Machine-learning estimates for real and hypothetical materials

Crystal & Symmetry & Theory & Modulus of rigidity (G) [GPa] \\
\hline
trigonal ordered Ba0.5Ca0.5MgSi & P-3m1 & ML-r2SCAN meta-GGA & 31.4 \\
Ti2Pt2GaCd & I-42d & ML-r2SCAN meta-GGA & 43.2 \\